compound; functional; specific interfacial energy [J m⁻²]
TaSi2/InP (110) metal-semiconductor junction; ML-DFT-r2SCAN; 1.56
V3B2/4H-SiC (0001) metal-semiconductor junction; ML-DFT-r2SCAN; 2.71
Pd2B on 6H-SiC(000-1); ML-DFT-r2SCAN; 1.29
Zr2Si/3C-SiC (001) metal-semiconductor junction; ML-DFT-r2SCAN; 1.98
LaPd3/InGaP2 (110) metal-semiconductor junction; ML-DFT-r2SCAN; -0.08
CaGe/InGaAs2 (001) metal-semiconductor junction; ML-DFT-r2SCAN; -0.44
Fe on ZnSe(110); ML-DFT-r2SCAN; 3.56
Pd/GaN (000-1) metal-semiconductor junction; ML-DFT-r2SCAN; 0.07
Nb3Ir/N-terminated diamond (111) metal-semiconductor junction; ML-DFT-r2SCAN; 4.70
YIn/Si (110) metal-semiconductor junction, with segregated Ca; ML-DFT-r2SCAN; -0.09
Ni2Ge on CdS(000-1); ML-DFT-r2SCAN; 1.03
Sn4As3/O-terminated diamond (110) metal-semiconductor junction; ML-DFT-r2SCAN; 0.84
Ti3Au/4H-SiC (000-1) metal-semiconductor junction; ML-DFT-r2SCAN; 1.23
ZrSi/Cd2SeTe (110) metal-semiconductor junction; ML-DFT-r2SCAN; 0.50
ScH2/CdSe (000-1) metal-semiconductor junction; ML-DFT-r2SCAN; -0.95
ScPd3 on Ga2AsP(110); ML-DFT-r2SCAN; 0.37
SnP3 on InAlAs2(110); ML-DFT-r2SCAN; 0.63
Re3B on ZnO(0001); ML-DFT-r2SCAN; 2.25
Ba/AlAs (110) metal-semiconductor junction; ML-DFT-r2SCAN; -1.52
TiIr on CdSe(10-10); ML-DFT-r2SCAN; 0.39
RuZn3/α-Ga2O3 (0001) metal-semiconductor junction; ML-DFT-r2SCAN; 1.08
ZrAl3/α-Ga2O3 (11-20) metal-semiconductor junction; ML-DFT-r2SCAN; -3.45
Hf3Si2/BAs (001) metal-semiconductor junction; ML-DFT-r2SCAN; 0.96
Rh2P/Ge (110) metal-semiconductor junction; ML-DFT-r2SCAN; 0.69
NbO/ZnSe (001) metal-semiconductor junction; ML-DFT-r2SCAN; -0.83
YAs/CdS (0001) metal-semiconductor junction; ML-DFT-r2SCAN; -0.93
CoSn2/O-terminated diamond (111) metal-semiconductor junction; ML-DFT-r2SCAN; -2.52
MnSb/Si (111) metal-semiconductor junction, with segregated Cl; ML-DFT-r2SCAN; 1.13
HfNi2Ga on AlN(10-10); ML-DFT-r2SCAN; 1.70
VNi2 on GaP(110); ML-DFT-r2SCAN; 0.63
YAs/GaN (000-1) metal-semiconductor junction; ML-DFT-r2SCAN; 1.55
Ni2Ge on Si(001), with segregated Ti; ML-DFT-r2SCAN; 0.23